According to ML-r²SCAN, Cr4S6Se12W3 [P21212] has an electronic permittivity by r2SCAN of 10.6.